These calculated values have been blurred a little, so none is exact.

According to approximate HSE, the pair binding energy (positive means attraction) for n-type limit, E_F = E_c for the S_O-In_Ga associate in monoclinic gallia equals -0.4 eV.
For reference, the approximate PBE0 pair binding energy (positive means attraction) for (V_Hf-H_i) (q = -1) formed from V_Hf (q = -2) + H_i (q = +1) for a vacancy of Hf next to interstitial H in HfZrO4 (Pc, an ordered alloy) (remark: v_Hf can rearrange into a lower defect) is 2.26 eV.
Modelling the V_Sc-Mg_Sc associate in cubic scandium(III) oxide (remark: Mg_Sc–v_Sc(-4) may not be converged) with approximate HSE, one finds that the pair binding energy (positive means attraction) for n-type limit, E_F = E_c is about -0.44 eV.
For reference, the approximate HSE pair binding energy (positive means attraction) for Fermi level at the host's own trapped hole's level for the F_O-C_O associate in monoclinic hafnium dioxide (remark: C_O–F_O(+7) has rearranged away from the named sites; C_O–F_O(+7) may not be converged; the host may rearrange around C_O(+6); C_O(+6) may not be converged) is -1.5 eV.
The approximate PBE0 pair binding energy (positive means attraction) for (Si_Hf-V_O) (q = -2) formed from Si_Hf (q = -2) + V_O (q = 0) for Si on Hf's site next to a vacancy of O in HfO2 (Pca21) is about 0.74 eV.
For the Fe_Ga-Al_Ga associate in wurtzite gallium mononitride, the approximate HSE pair binding energy (positive means attraction) for E_F = E_v + E_g/2 is -0.17 eV.
